According to ML-r2SCAN meta-GGA, Al3Ir on amorphous ZrO2 (remark: a learned potential made the glass) has a unrelaxed work of separation of 2.27 J/m².
At the ML-DD-RSH-CAM level, the strontium vacancy in SrAc2H8 in Immm (remark: further charges may be stable) shows a transition level above valence band (+1/0) of 1.34 eV.
According to ML-r2SCAN meta-GGA, MgTi3Be2N6 in P1 has a static dielectric constant of 27.9.
At the ML-HSE06 hybrid DFT level, amorphous La66Ge34 oxynitride with 40% N (remark: a learned potential made the glass) shows a predicted gap with tail states of 3.43 eV.
According to ML-r2SCAN meta-GGA, MgHfNiIr in F-43m has a predicted band gap of 0.00 eV.
According to ML-r2SCAN meta-GGA, Co with Pt in solid solution (550 K) has a free energy of segregation to grain boundaries of -0.31 eV.
At the ML-r2SCAN+rVV10 level, MgPtFe in F-43m shows a plasma frequency of 5.20 eV.
At the ML-r2SCAN meta-GGA level, a Cu2WMoO8(012) slab in P-1 shows a surface energy of 0.55 J/m².
According to ML-r2SCAN meta-GGA, RbGeB3O7 in Pna21 has a bulk modulus of 30.8 GPa.
According to ML-r2SCAN+D3, a-SiSeS (atomic ratio Si:Se:S = 49:18:33) (remark: a learned potential made the glass) has a formation energy of -0.38 eV/atom.
At the ML-RPBE level, the (150) surface of YMnSi2 in Cmcm shows an adsorption energy of C by RPBE of 2.57 eV.
At the ML-r2SCAN with HSE06 band edges level, the TiIr3/AlAs(001) interface (remark: this method failed a lab check) shows an electron barrier of 0.87 eV.